ML estimates for known or invented materials (not first-principles results).

Calculations on MnScF5 (space group C2/c) with ML-r2SCAN+U, with HSE06's ε∞ yield an εs of 9.9. With ML-r2SCAN+U and PBEsol+U, we obtain for Bi1 Hf1 La1 O6 (space group No. 149) an εs of 19.7. Calculations on CaBiS3 (space group C2) with ML-r2SCAN and r2SCAN+rVV10 yield an εs of 22.4. Calculations on As1 Te3 Y3 (space group No. 176) with ML-r2SCAN meta-GGA yield an εs of 17.4. Calculations on GdMn2O5 (space group Pbam) with ML-r2SCAN and HSE06 yield an εs of 14.0. Calculations on Eu2MgGe2O7 (space group P-421m) with ML-PBEsol+U yield an εs of 10.5. With ML-r2SCAN and HSE06, we obtain for GeS2 (space group Ibam) an εs of 5.67. Calculations on K3VNiSnF10 (space group P21/c) with ML-r2SCAN+U+rVV10 and HSE06 yield an εs of 9.5. With ML-r2SCAN meta-GGA, we obtain for indium phosphate (space group No. 141) an εs of 9.1. With ML-r2SCAN meta-GGA, we obtain for B1 Mg1 O3 Rb1 (space group No. 198) an εs of 5.94. With ML-r2SCAN meta-GGA, we obtain for Sr10As2Se7 (space group P21/c) an εs of 12.9. With ML-r2SCAN+U, with HSE06's ε∞, we obtain for Hf1 O3 V1 (space group No. 62) an εs of 17.8. Calculations on Bi2 Co1 Cu1 O6 (space group No. 15) with ML-r2SCAN and HSE06 yield an εs of 33.6. With ML-r2SCAN meta-GGA, we obtain for Ca4NpN4 (space group I4/mmm) an εs of 22.4. With ML-r2SCAN meta-GGA, we obtain for Lu1 O3 Rh1 (space group No. 29) an εs of 16.6. Calculations on CsKAc2Cr4O16 (space group P21/m) with ML-r2SCAN, with HSE06's ε∞ yield an εs of 8.8. Calculations on TiV2Br6 (space group Cm) with ML-r2SCAN+U and HSE06 yield an εs of 5.38. With ML-r2SCAN and r2SCAN+rVV10, we obtain for O1 P2 Se2 (space group No. 166) an εs of 77. Calculations on RhAlWO6 (space group P-1) with ML-r2SCAN meta-GGA yield an εs of 18.5. With ML-r2SCAN+rVV10, we obtain for Al5 Bi2 Nd1 S6 Te6 (space group No. 160) an εs of 15.9. With ML-r2SCAN+U and HSE06, we obtain for Ba5 Br4 F6 Fe10 O35 P10 (space group No. 59) an εs of 9.2. Calculations on gallium(II) sulfide (space group No. 160) with ML-HSE06+D3 yield an εs of 7.9. Calculations on KLiSeF6 (space group P312) with ML-r2SCAN meta-GGA yield an εs of 7.4. With ML-r2SCAN meta-GGA, we obtain for C1 Ge2 N4 (space group No. 139) an εs of 9.7.